Surrogate-model predictions

| Crystal | Space group | System | Functional | Remark | (+1/0) level measured from the valence band maximum [eV] |
|---|---|---|---|---|---|
| monoclinic HfO2 | P21/c | Ti atom occupying a Hf site next to an extra, interstitial Ni atom | ML-estimated HSE06 | shallow levels aren't counted | 3.16 |